Estimates for ideal, clean interfaces

Formula  Theory  Remark  Work of separation [J/m2]
NbGa3 (001)/TaB (111) interface  ML-estimated r²SCAN+rVV10  -  3.64
NdHg (111)/KLaTe2 (0001) interface  ML-estimated r²SCAN+rVV10  this method failed a lab check: work of separation  0.54
PtSi (011)/Au (100) interface  ML-estimated r²SCAN+rVV10  -  2.47
C2/m CuAl(001) on P4/nmm Bi2OS2(001)  ML-estimated r²SCAN+rVV10  this method failed a lab check: work of separation  0.98
Pd2Ge (11-21)/Ta5Si3 (110) interface  ML-estimated r²SCAN+rVV10  -  3.8
LuS (100)/LaMg3 (100) interface  ML-estimated r²SCAN+rVV10  -  1.36
Pm-3m ScAl3(110) on P63/mmc NiSb(10-11)  ML-estimated r²SCAN+rVV10  -  2.95
Ti3Se4 (10-10)/V3Sb (110) interface  ML-estimated r²SCAN+rVV10  -  2.93
RbO (011)/Te (10-10) interface  ML-estimated r²SCAN+rVV10  -  0.39
HfTe5 (010)/hexagonal CdS (10-10) interface  ML-estimated r²SCAN+rVV10  this method failed a lab check: work of separation  0.27
Al(111) on Sr-ended SrVO3(001) (cubic perovskite structure)  ML-estimated r²SCAN+rVV10  this method has passed no lab check, and failed one on pairs that react  0.86
Pa (110)/SiGe (110) interface  ML-estimated r²SCAN+rVV10  this method failed a lab check: work of separation  2.99